# ML estimates for real and hypothetical materials (not simulated directly)

When Ba2US2N2 (I4/mmm) is calculated with ML-r2SCAN shifted to the HSE06 gap, the long-wavelength refractive-index anisotropy is 0.165.